Predictions of a model fitted to DFT for real and hypothetical materials.

With ML-r2SCAN, we obtain for a dilute Mn impurity in face-centered tetragonal indium an enthalpy of solution from the pure element of 0.41 eV.